Estimates, from a fitted model

Summary
Sr0.475Ba0.025TaO3
ML-estimated melting temperature T_m: 2127 K